orthorhombic Ag₂SiS₃ (100) with an orthorhombic Ca₂GeO₄ (101) overlayer, fit 2 by ML-r2SCAN+rVV10 with HSE06 band edges -> valence band discontinuity ΔE_v (positive if higher in Ca₂GeO₄) -1.52 eV
P4/nmm LiOH(001) on P212121 BaSiO3(001) by ML-r2SCAN+rVV10 with HSE06 band edges -> valence band discontinuity ΔE_v (positive if higher in LiOH) -0.27 eV
P4/nmm BaHBr(001) on P2/c GdTaO4(001) by ML-r2SCAN+rVV10 with HSE06 band edges (remark: 4f levels left out) -> valence band discontinuity ΔE_v (positive if higher in BaHBr) 2.06 eV
F-43m HfPdSn(110) on Pmc21 InGaN2(110) [wurtzite (10-10)] by ML-r2SCAN+rVV10 with HSE06 band edges -> valence band discontinuity ΔE_v (positive if higher in HfPdSn) 1.55 eV
Amm2 BaTiO3(100) on I-42d AgGaTe2(101) by ML-r2SCAN+rVV10 with HSE06 band edges -> valence band discontinuity ΔE_v (positive if higher in BaTiO₃) -2.72 eV
rhombohedral Al₂O₃ (011̄2) with a trigonal Li₂CeP₂ (0001) overlayer, fit 2 by ML-r2SCAN+rVV10 with HSE06 band edges -> valence band discontinuity ΔE_v (positive if higher in Li₂CeP₂) 3.13 eV
orthorhombic AlInN₂ (100) [wurtzite (11-20)] with a tetragonal InGaSb₂ (001) [zincblende (100)] overlayer by ML-r2SCAN+rVV10 with HSE06 band edges -> valence band discontinuity ΔE_v (positive if higher in InGaSb₂) 1.78 eV
monoclinic Bi₂In₄S₉ (101) with a hexagonal WSe₂ (0001) overlayer by ML-r2SCAN+rVV10 with HSE06 band edges -> valence band discontinuity ΔE_v (positive if higher in WSe₂) 0.60 eV
cubic RbBr (100) with a rhombohedral RhF₃ (011̄2) overlayer, fit 2 by ML-r2SCAN+rVV10 with HSE06 band edges -> valence band discontinuity ΔE_v (positive if higher in RhF₃) -0.28 eV
cubic PbS (100) with an orthorhombic Ca₂Sn (100) overlayer, fit 3 by ML-r2SCAN+rVV10 with HSE06 band edges -> valence band discontinuity ΔE_v (positive if higher in Ca₂Sn) 0.98 eV
tetragonal SnO₂ (110) with an orthorhombic ScAlO₃ (100) overlayer by ML-r2SCAN+rVV10 with HSE06 band edges -> valence band discontinuity ΔE_v (positive if higher in ScAlO₃) -0.28 eV
trigonal CaSb₂O₆ (101̄2) with a cubic SrF₂ (110) overlayer by ML-r2SCAN+rVV10 with HSE06 band edges -> valence band discontinuity ΔE_v (positive if higher in SrF₂) -1.66 eV
orthorhombic LaYO₃ (110) with a tetragonal HgCdTe₂ (001) [zincblende (100)] overlayer by ML-r2SCAN+rVV10 with HSE06 band edges -> valence band discontinuity ΔE_v (positive if higher in HgCdTe₂) 1.77 eV
hexagonal YSF (101̄0) with an orthorhombic AlInN₂ (010) [wurtzite (10-10)] overlayer, fit 2 by ML-r2SCAN+rVV10 with HSE06 band edges -> valence band discontinuity ΔE_v (positive if higher in AlInN₂) 0.30 eV
orthorhombic CaH₂ (001) with an orthorhombic BeSiN₂ (120) overlayer by ML-r2SCAN+rVV10 with HSE06 band edges -> valence band discontinuity ΔE_v (positive if higher in BeSiN₂) -0.16 eV
cubic Si (111) with a tetragonal AgInSe₂ (110) overlayer by ML-r2SCAN+rVV10 with HSE06 band edges -> valence band discontinuity ΔE_v (positive if higher in AgInSe₂) -0.56 eV